Learned estimates of DFT results.

According to ML-r²SCAN, Ba₅SbP₂ (I4/mcm, no. 140) has a L* value of 64.

At the ML-r²SCAN level, YLi₂RhB₂ (Cmmm, no. 65) shows a L* value of 73.

At the ML-r²SCAN level, YbPtSi (Pnma) shows a L* value of 74.

According to ML-r²SCAN, Y4CuZn3 (P4/mmm) has a L* value of 74.

At the ML-r²SCAN level, HfNbCu6NiGe5 (Cmcm) shows a L* value of 79.

At the ML-r²SCAN level, CaMg2Cu2 (I4/mmm) shows a L* value of 92.

According to ML-r²SCAN, La₂Cu₃Zn₄Sn (P-4m2, no. 115) has a L* value of 80.

According to ML-r²SCAN, Ca₅Pd₆Si₆ (Im-3m, no. 229) has a L* value of 72.

At the ML-r²SCAN level, La₈Hf₅Zr₅P₂ (C2/c, no. 15) shows a L* value of 82.

At the ML-r²SCAN level, Ga₇Co₄Sn₁₂Ge₇ (P-31m, no. 162) shows a L* value of 84.

At the ML-r²SCAN level, L21 TiMnRh₂ shows a L* value of 78.

At the ML-r²SCAN level, Hf2Pd9Au (P4/mmm) shows a L* value of 82.

According to ML-r²SCAN, Ta₄NiCd (F-43m, no. 216) has a L* value of 80.

According to ML-r²SCAN, Al₅Hf₃N₈ (R-3m, no. 166) has a L* value of 50.

According to ML-r²SCAN, Na₂Au₃Ga₅ (Cmc2₁, no. 36) has a L* value of 85.

According to ML-r²SCAN, SiPd₁₈Pt₆Au₇ (P4/mmm, no. 123) has a L* value of 85.